A fitted model's guesses for known or invented materials (not first-principles results)

Calculations on a neutral missing N atom (v(N)) in Ti2TaN3 (P-3m1) (at the N-rich extreme) with ML-r²SCAN yield an E_form of 2.2 eV.

With ML-r²SCAN, we obtain for Mg3La/amorphous HfO2 (remark: a learned potential made the glass) an unrelaxed Wad of 2.3 J/m^2.